# Neural-network predictions for possibly hypothetical materials

formula, theory, remark, density [g/cm^3]
"a-Ge–Sb–Se (31 at.% Ge, 25 at.% Sb and 44 at.% Se)", ML-r2SCAN+rVV10, a learned potential made the glass, 5.12